Compound & Symmetry & Theory & Remark & Predicted bandgap [eV] \\
\hline
Rb5DySe4 & Pbca & ML-HSE & 4f levels left out & 3.01 \\
P$_{2}$Pr$_{3}$ & No. 123 & ML-HSE & 4f levels left out & 0.00 \\
K$_{4}$NaO$_{21}$Pa$_{3}$V$_{6}$ & No. 65 & ML-HSE & - & 1.39 \\
Sr(OH)Br·2H$_{2}$O & No. 129 & ML-GW (G₀W₀@r2SCAN) & - & 7.95 \\
GaO$_{3}$Sc & No. 221 & ML-HSE & - & 2.69 \\
GdN$_{4}$NbSi & No. 19 & an ML model of an optimally tuned hybrid with spin-orbit coupling & - & 3.20 \\
Au2MgP4O8 & R-3m & ML-HSE & - & 2.83 \\
F$_{12}$HgRh$_{2}$Tl$_{2}$Zn & No. 123 & ML-HSE & - & 2.82 \\